These calculated values have been blurred a little, so none is exact

approximate HSE06 predicts that aluminum in place of one silicon atom next to bismuth substituting for silicon in Si-I has a binding energy (positive if they attract) (Fermi level at mid-gap) of 0.9 eV. approximate HSE06 predicts that the N-on-B substitution adjacent to the Mg-on-B substitution in hexagonal BN (remark: Mg_B–N_B(-2) has rearranged away from the named sites; some electrons of Mg_B–N_B(-2) may be the host's own; the host may rearrange around Mg_B–N_B(-2); the host may rearrange around N_B(-1)) has a binding energy (positive if they attract) (Fermi level at the conduction band's bottom) of 1.07 eV. approximate HSE06 gives As on Si's site next to F on C's site in 4H-SiC in P63mc (remark: at or just beyond a band edge in HSE06) a E_C − ε(+3/+2) of 3.6 eV. approximate HSE06 predicts that the first-neighbour pair formed by substitutional Na on the Zn site and an empty O lattice site in wurtzite ZnO (remark: a level of Na_Zn may be missing) has a binding energy of the neutral pair of 2.49 eV.